Estimated by a model fitted to DFT

[ML-estimated HSE06] diamond (carbon), substitutional B impurity adjacent to a K interstitial: pairing energy (neutral pair from neutral constituents, > 0 is attractive) = 6.54 eV
[ML-estimated HSE06] 2H-tungsten diselenide, C at the W position adjacent to the W vacancy: pairing energy (C_W[-1] + V_W[-1] ⇌ (C_W–V_W)[-2], > 0 is attractive) = 0.69 eV
[surrogate HSE06] zinc-blende GaAs (space group F-43m), S on As's site next to Ti on Ga's site: pairing energy (S_As[+1] + Ti_Ga[+1] ⇌ (S_As–Ti_Ga)[+2], > 0 is attractive) = -0.37 eV
[ML-estimated HSE06] β-gallium oxide (space group C2/m), Al at the Ga position adjacent to Sc at the Ga position: pairing energy (Fermi level in the middle of the gap, > 0 is attractive) = 0.02 eV